None of the values below was calculated or measured; each is a machine-learned estimate of what the named method would yield. Some random noise has been added.

ML-predicted r2SCAN meta-GGA | an interface holding 10.3 atoms/nm² of boron between TiAl(101) and HfO2(110) (polar orthorhombic hafnia structure) (remark: not checked against measurements) | film-substrate work of separation (including relaxation, with the impurity remaining on the surface where it is more stable) | 1.47 J/m^2
The ML-predicted r2SCAN+rVV10 functional places the relaxed work of separation for Sb(0001) deposited over 4.2e14 chromium atoms per square centimetre on C-terminated W2C(110) (ζ-Fe2N structure) (remark: this method has passed no lab check, and failed one on pairs that react) at about 1.6 J/m^2.
In this work, the work of separation (relaxed separated slabs minus the joined interface, per unit area, with the impurity on its preferred side) for the Pd(001)-on-ZrO2(110) (polar orthorhombic hafnia structure) interface carrying nitrogen at a dose of 3.6e14 cm^-2 (remark: this method failed a lab check: a work of adhesion's change between two substrates) at the ML-predicted r2SCAN+rVV10 level is 1.28 J/m^2.
For the relaxed work of separation (cost per unit area of detaching the film, with the impurity on the more favourable face) of Pt(001) in contact with BiOCl(001) (matlockite structure) across an interface containing an amount of fluorine equivalent to 0.20 ML (remark: not checked against measurements), ML-predicted r2SCAN meta-GGA yields about 0.03 J/m^2.
Applied to the Mo(110)/TaN-terminated Ta2N(11-21) (ε-Fe2N structure) interface after the addition of phosphorus at 9.8 atoms per nm² (remark: this method has passed no lab check, and failed one on pairs that react), ML-predicted r2SCAN+rVV10 gives the work of adhesion (energy per area to part the interface into relaxed surfaces, leaving the impurity where the energy is lower) as 2.88 J/m^2.
The predicted relaxed interfacial work of separation for the Pb(001)/RhSi(110) (FeSi structure) junction incorporating magnesium impurities at 1.0e15 cm⁻² (remark: not checked against measurements), using ML-predicted r2SCAN meta-GGA, is about 1.0 J/m^2.
For Pt(001) deposited over 6.8 carbon atoms per square nanometre on LiCl(001) (rock salt structure) (remark: this method failed a lab check: a work of adhesion's change between two substrates), the impurity-modified work of separation at the ML-predicted r2SCAN+rVV10 level of theory is 0.5 J/m^2.
Q: What is the ML-predicted r2SCAN+rVV10 work of adhesion (energy per area to part the interface into relaxed surfaces, leaving the impurity where the energy is lower) for a layer of Cu(111) on a substrate of Al-terminated Nb2AlC(0001) (211 MAX structure) with nitrogen at a coverage of 0.38 ML sandwiched between them (remark: this method has passed no lab check, and failed one on pairs that react)? A: 1.5 J/m^2.
The ML-predicted r2SCAN meta-GGA functional places the film-substrate work of separation (including relaxation, with the impurity remaining on the surface where it is more stable) for an overlayer of Mo(110) on Mo2N(001) (anti-anatase structure) with hydrogen impurities at 1.2e15 cm⁻² at the buried interface (remark: not checked against measurements) at 2.5 J/m^2.
Based on ML-predicted r2SCAN meta-GGA, the relaxed work of adhesion for W2C(111) (ζ-Fe2N structure) coated with Tl(0001), with 3.4e14 atoms/cm² of carbon at the boundary (remark: not checked against measurements) is estimated at about 1.0 J/m^2.
ML-predicted r2SCAN+rVV10 predicts the work of separation (relaxed, with the impurity staying on whichever surface gives the lower energy) for La(111) on HfC(001) (rock salt structure) with titanium at a dose of 1.4e15 cm^-2 trapped beneath the film (remark: this method has passed no lab check, and failed one on pairs that react) to be about 2.90 J/m^2.
Density functional theory with ML-predicted r2SCAN+rVV10 puts the film-substrate work of separation (including relaxation, with the impurity remaining on the surface where it is more stable) for Mo(110) on Ga2O3(100) (β-gallia structure) with fluorine impurities at 1.1e15 cm⁻² between them (remark: this method failed a lab check: a work of adhesion's change between two substrates) at 0.52 J/m^2.
In ML-predicted r2SCAN+rVV10, the relaxed work of separation (impurity left on the energetically preferred surface) associated with the interface between Cr(110) and PbWO4(101) (scheelite structure) containing 12.1 carbon atoms per square nanometre (remark: this method failed a lab check: a work of adhesion's change between two substrates) is 0.3 J/m^2.
